PdZn on CdZnTe2(001) was studied in ML-r²SCAN with HSE06 band edges (remark: this method failed a lab check), where its n-type SBH equals 0.6 eV.